Properties predicted by machine learning (not calculations):

crystal	theory	remark	electron barrier [eV]
La₅Si₃ in contact with 3C-SiC (110)	ML-r²SCAN with HSE06 band edges	this method failed a lab check	0.56
TaN in contact with β-Ga₂O₃ (001)	ML-r²SCAN with HSE06 band edges	this method failed a lab check	0.05